Approximate values: calculated results with some random noise added.

Result for a Mg_Zn-Va_Ga pair in ZnGaInO4 (P2/m, monoclinic, atomically ordered alloy) (remark: the host may rearrange around Mg_Zn–v_Ga(0)), approximate HSE06 level, metastable transition level below conduction band (0/-1): about 1.56 eV.
The short answer is that the approximate r²SCAN shift of the band offsets (Si0.75Ge0.25 less Si) for C substituting for Ge or Si at the Si0.75Ge0.25/Si(110) heterointerface (impurity sheet density 1.19×10¹⁴ cm⁻²) (remark: the alloy is an ordered stand-in) is -0.02 eV.
The approximate HSE06 prediction for the binding energy (positive if they attract) (F_S(-1) + O_S(0) → F_S–O_S(-1)) of a F_S-O_S pair in 2H-MoS2 (P6_3/mmc, hexagonal) is 0.22 eV.
System: Si_Al, Si_Ga or Si_In at the In0.5Al0.5As/In0.5Ga0.5As(001) interface (impurity sheet density 1.44×10¹⁴ cm⁻²); functional: approximate r²SCAN; partition energy (inside In0.5Al0.5As less inside In0.5Ga0.5As): 0.23 eV.
Evaluating the hole barrier from the first layer into the second for Al0.25Ga0.75As0.25Sb0.75/AlSb on AlSb(001) with approximate HSE06 + SOC gives about 0.30 eV.
